Estimates from a network trained on simulations for real and hypothetical materials:

Cr9CoB6 (space group I4/mmm); ML-r2SCAN meta-GGA; estimated Eg: 0.00 eV
Cu2RhTeSe2 (space group Imm2); ML-r2SCAN meta-GGA; estimated Eg: 0.00 eV